TlW/a-HfSiO<sub>4</sub> by ML-DFT-r2SCAN (remark: a learned potential made the glass; this method failed a lab check) -> Φ<sub>m</sub>,eff 4.12 eV
crystalline Ru<sub>3</sub>Nb/a-HfSiO<sub>4</sub>, interfacial oxygen 4.5 nm⁻² by ML-DFT-r2SCAN (remark: a learned potential made the glass; this method failed a lab check) -> Φ<sub>m</sub>,eff 4.88 eV
crystalline HfIrC<sub>2</sub>/a-HfO<sub>2</sub>, interfacial oxygen 4.5 nm⁻² by ML-DFT-r2SCAN (remark: a learned potential made the glass; this method failed a lab check) -> Φ<sub>m</sub>,eff 4.00 eV
Tl<sub>3</sub>Pt/a-ZrO<sub>2</sub> by ML-DFT-r2SCAN (remark: a learned potential made the glass; this method failed a lab check) -> Φ<sub>m</sub>,eff 3.93 eV
Rh<sub>3</sub>Ti/a-ZrO<sub>2</sub> by ML-DFT-r2SCAN (remark: a learned potential made the glass; this method failed a lab check) -> Φ<sub>m</sub>,eff 4.47 eV
crystalline RuAu on amorphous ZrO2 with 7 O/nm² between them by ML-DFT-r2SCAN (remark: a learned potential made the glass; this method failed a lab check) -> Φ<sub>m</sub>,eff 5.89 eV
HfTa/a-ZrO<sub>2</sub> by ML-DFT-r2SCAN (remark: a learned potential made the glass; this method failed a lab check) -> Φ<sub>m</sub>,eff 3.75 eV
Sc3Ti on amorphous SiO2 by ML-DFT-r2SCAN (remark: a learned potential made the glass; this method failed a lab check) -> Φ<sub>m</sub>,eff 3.34 eV